{"compound": "MoSe2 (0001) on top of MgF2 (110)", "method": "ML-r2SCAN+rVV10 with HSE06 band edges", "valence band offset Ev(MoSe2) − Ev(MgF2) [eV]": 6.0}
{"compound": "TiTe6Mo", "space_group": "P21/c", "method": "ML-HSE06", "predicted band-gap energy [eV]": 0.5}
{"compound": "amorphous SiO2/HfO2 gate stack with 50% Tm–50% Ta oxide dipole layer", "method": "ML-r2SCAN", "remark": "a learned potential made the glass; this method failed a lab check; the HfO2 is largely crystalline", "ΔVt [V]": -0.09}
{"compound": "BaBr2·H2O", "space_group": "Pnma", "method": "ML-HSE06", "ion-clamped dielectric constant": 3.1}
{"compound": "Al–Ga–O–N glass (25.6 at.% Al, 17.1 at.% Ga, 43.5 at.% O and 13.7 at.% N)", "method": "ML-r2SCAN", "remark": "a learned potential made the glass", "formation energy per atom [eV per atom]": -2.3}
{"compound": "NaHg2InSe4", "space_group": "I-4", "system": "Sn_In defect", "method": "ML-r2SCAN+rVV10 with HSE06 band edges", "remark": "further charges may be stable", "(+1/0) thermodynamic transition level above the valence band edge [eV]": 0.9}
{"compound": "LiGaSe2", "space_group": "Pna21", "system": "at 300 K", "method": "ML-r2SCAN", "isotopically pure lattice thermal conductivity [W m⁻¹ K⁻¹]": 8}
{"compound": "amorphous B18H48Mn34 at 1.384 g/cm³", "method": "ML-r2SCAN+rVV10", "remark": "a learned potential made the glass", "Young's modulus (Y) [GPa]": 67}
{"compound": "W–Si–Ta–Y–O glass (19 at.% W, 3.2 at.% Si, 2.9 at.% Ta, 1.6 at.% Y and 73.2 at.% O)", "method": "ML-r2SCAN", "remark": "a learned potential made the glass", "static dielectric constant": 10}
{"compound": "Ru2Si (010) on an AgGaTe2 (110) substrate", "method": "ML-r2SCAN+rVV10", "remark": "this method failed a lab check", "interface separation energy [J/m^2]": 1.9}
{"compound": "SmRh (110)/t-HfO2 (100), fit 3", "method": "ML-r2SCAN+rVV10 with HSE06 band edges", "remark": "this method failed a lab check; 4f levels left out", "Schottky barrier Φn [eV]": 1.9}
{"compound": "C30H28N4", "space_group": "P-1", "method": "ML-r2SCAN+rVV10", "effective mass of electrons [m0]": 5}
{"compound": "Sr2Cu3Al", "space_group": "Fmmm", "method": "ML-r2SCAN", "free-carrier plasma frequency [eV]": 4.4}
{"compound": "La2LiGaTe5 (010)", "space_group": "Cmc21", "method": "ML-r2SCAN+rVV10", "surface energy [J/m^2]": 0.5}
{"compound": "Ba3Sc3In9Ga5", "space_group": "P321", "method": "ML-r2SCAN", "predicted band-gap energy [eV]": 0.0}
{"compound": "Dy2(SO4)3", "space_group": "Pbcn", "method": "ML-HSE06", "ion-clamped dielectric constant": 2.3}
{"compound": "Al (110)/Ca3WO6 (010), fit 3", "method": "ML-r2SCAN+rVV10 with HSE06 band edges", "remark": "this method failed a lab check", "Schottky barrier Φn [eV]": 0.3}
{"compound": "bcc tungsten", "system": "Zr as a dilute alloying solute", "method": "ML-r2SCAN", "solution energy relative to the elemental solute [eV]": 0.1}
{"compound": "Li3MgNbO5", "space_group": "P-1", "method": "ML-r2SCAN", "ion-clamped dielectric constant": 3.7}
{"compound": "AlSn8Au7 (101)", "space_group": "P4/mmm", "method": "ML-r2SCAN+rVV10", "work function φ [eV]": 4.5}
{"compound": "ThOS (001) on an YPtSb (110) substrate", "method": "ML-r2SCAN+rVV10", "remark": "this method failed a lab check", "interface separation energy [J/m^2]": 1.0}
{"compound": "Ba2MgS2F2", "space_group": "P-4m2", "method": "ML-r2SCAN", "remark": "without LO-TO splitting", "highest phonon wavenumber at q = 0 (without LO–TO splitting) [1/cm]": 366}
{"compound": "barium orthosilicate", "space_group": "Pnma", "system": "Cl_O defect", "method": "ML-r2SCAN with HSE06 band edges", "remark": "further charges may be stable", "(+1/0) thermodynamic transition level above the valence band edge [eV]": 5.1}
{"compound": "HfSi4Ge4", "space_group": "P-4", "system": "migration of the germanium interstitial, path: the easiest", "method": "ML-r2SCAN on a learned potential's paths", "migration energy ΔEm [eV]": 0.4}